Predictions of a model fitted to DFT for known or invented materials (not simulated directly):

Li5DyS4 in P2/m / ML-hybrid DFT (HSE06) (remark: 4f levels left out) / estimated least direct gap 3.4 eV
Na3MoO4Cl in P4/nmm / ML-hybrid DFT (HSE06) / estimated least direct gap 5.9 eV
GaYTeO6 in C2 / ML-hybrid DFT (HSE06) / estimated least direct gap 5.0 eV
CuSrMo2O8 in C2/m / ML-hybrid DFT (HSE06) / estimated least direct gap 4.0 eV